Cu(111) on ZrO2(001) (baddeleyite structure); ML-r2SCAN+rVV10 (remark: this method failed a lab check); interfacial work of separation: 1.1 J/m2
Cd(0001) on a NaTaO$_3$(010) substrate; ML-r2SCAN+rVV10 (remark: this method failed a lab check); interfacial work of separation: 0.5 J/m2